Output of a DFT surrogate for materials that may not exist:

With ML-r2SCAN+rVV10 with HSE06 band edges, we obtain for cubic CeO2(111) covered by cubic Ar(110) a valence offset (film less substrate) of -3.98 eV.
With ML-r2SCAN+rVV10 with HSE06 band edges, we obtain for Fm-3m CsF(100) on P63mc AlN(10-10) a valence offset (film less substrate) of -3.31 eV.
With ML-r2SCAN+rVV10 with HSE06 band edges, we obtain for Pm-3m Sr3BiN(110) on R-3m CdCN2(01-12) a valence offset (film less substrate) of 2.55 eV.
With ML-r2SCAN+rVV10 with HSE06 band edges, we obtain for hexagonal GaN(11-20) covered by cubic BaSe(100) a valence offset (film less substrate) of 0.48 eV.
Calculations on orthorhombic Sb2S3(100) covered by cubic C(110) with ML-r2SCAN+rVV10 with HSE06 band edges yield a valence offset (film less substrate) of -0.67 eV.
With ML-r2SCAN+rVV10 with HSE06 band edges, we obtain for tetragonal CuAlS2(101) covered by cubic RbBr(100) a valence offset (film less substrate) of -1.64 eV.
Calculations on tetragonal Si3Ge(110) [diamond structure (100)] covered by monoclinic MgWO4(010) with ML-r2SCAN+rVV10 with HSE06 band edges yield a valence offset (film less substrate) of -4.06 eV.
With ML-r2SCAN+rVV10 with HSE06 band edges, we obtain for cubic PbTiO3(100) covered by monoclinic InGa3N4(010) [wurtzite (11-20)] a valence offset (film less substrate) of 0.56 eV.